Estimates from a network trained on simulations (not first-principles results):

At the ML-r2SCAN+rVV10 level, MgHgSeS(11-20) (space group P3m1) shows an ionization potential (IP) of 5.8 eV. According to ML-r2SCAN with hybrid band edges, Si<sub>3</sub>Ge with an a-PO<sub>1.45</sub>Nd<sub>0.36</sub> overlayer (remark: a learned potential made the glass; this method failed a lab check; 4f levels left out) has a conduction band discontinuity (insulator minus the semiconductor) of 3.0 eV.